# Output of a DFT surrogate for possibly hypothetical materials (not first-principles results)

formula & space group & method & Poisson ratio \\
\hline
K$_{2}$MoS$_{4}$ & Pnma & ML-r²SCAN+rVV10 & 0.28 \\
Sr$_{3}$Pt$_{2}$Zn & Pnma & ML-r2SCAN meta-GGA & 0.31 \\
Mg$_{6}$SrSn & P$\bar{6}$m2 & ML-r2SCAN meta-GGA & 0.31 \\
La2Ho3Ga5 & C2221 & ML-r2SCAN meta-GGA & 0.26 \\
Mg2PdGaN & P21/m & ML-r2SCAN meta-GGA & 0.33 \\
Ca$_{3}$Sc$_{7}$P$_{2}$ & Cmmm & ML-r2SCAN meta-GGA & 0.26 \\
Sc$_{2}$Ir$_{2}$In$_{3}$ & C2/m & ML-r2SCAN meta-GGA & 0.33 \\
WRh$_{3}$Co$_{2}$ & P4/mmm & ML-r2SCAN meta-GGA & 0.29 \\
TiMn$_{2}$PtC$_{2}$ & P6$_{3}$/mmc & ML-r2SCAN meta-GGA & 0.28 \\
Os$_{3}$B$_{4}$ & P6$_{3}$/mmc & ML-r2SCAN meta-GGA & 0.25 \\
Mg5AlZn6Rh & Immm & ML-r2SCAN meta-GGA & 0.28 \\
orthorhombic Bi$_{2}$PdCaBa & Cmc2$_{1}$ & ML-r²SCAN+rVV10 & 0.30 \\
Pb$_{2}$Zn$_{2}$O$_{5}$ & Pbam & ML-r²SCAN+U & 0.33 \\
Sc$_{11}$Ta$_{3}$Te$_{4}$SO$_{35}$ & Amm2 & ML-r2SCAN meta-GGA & 0.30 \\
Ag$_{2}$SiTe$_{2}$S & Cmc2$_{1}$ & ML-r²SCAN+rVV10 & 0.37 \\
ScZr4NbSi4 & P4/m & ML-r2SCAN meta-GGA & 0.22 \\
Ti$_{5}$Ir & C2/m & ML-r2SCAN meta-GGA & 0.29 \\
Pd4PtBi & C2/m & ML-r2SCAN meta-GGA & 0.41 \\
YGa$_{3}$O$_{6}$ & P$\bar{1}$ & ML-r2SCAN meta-GGA & 0.32 \\
MoRh$_{5}$Zn$_{4}$ & P4/mmm & ML-r2SCAN meta-GGA & 0.33 \\
As$_{7}$Sb$_{3}$O$_{24}$ & P1 & ML-r²SCAN+U & 0.25 \\
Zr$_{3}$BaN & Cmcm & ML-r2SCAN meta-GGA & 0.28 \\
Tb3CuAl3Ge2 & P-62m & ML-r2SCAN meta-GGA & 0.24 \\
Ta$_{2}$Ga$_{5}$ & P4/mbm & ML-r2SCAN meta-GGA & 0.25 \\
NdPt$_{3}$B & P4mm & ML-r2SCAN meta-GGA & 0.34 \\
MnW$_{2}$O$_{6}$ & P3 & ML-r²SCAN+U & 0.31 \\
orthorhombic Bi$_{3}$AlSr$_{8}$ & C222 & ML-r2SCAN meta-GGA & 0.24 \\
CsAgTe$_{4}$ & P2$_{1}$2$_{1}$2$_{1}$ & ML-r²SCAN+rVV10 & 0.27 \\
CoAlF₅ & C2/c & ML-r²SCAN+U & 0.31 \\
Na$_{3}$VTe$_{2}$Se$_{2}$ & Cmm2 & ML-r2SCAN meta-GGA & 0.35 \\
La3Sn7 & C2/m & ML-r2SCAN meta-GGA & 0.29 \\
K$_{2}$RbInAg$_{2}$F$_{12}$ & P1 & ML-r2SCAN meta-GGA & 0.31 \\